Surrogate-model predictions

1. orthorhombic cesium sulfide (100)/orthorhombic GeAsSe(001) stack: estimated r2SCAN+rVV10 ideal work of separation 0.31 J/m²
2. cubic HfW2(110)/cubic hafnium dodecaboride (100) stack: estimated r2SCAN+rVV10 ideal work of separation 5.82 J/m²
3. tetragonal Hf3Si2(100)/cubic thorium(111) stack: estimated r2SCAN+rVV10 ideal work of separation 2.68 J/m²
4. cubic rhodium(111)/orthorhombic lead bromide (001) stack: estimated r2SCAN+rVV10 (remark: this method failed a lab check: work of separation) ideal work of separation 1 J/m²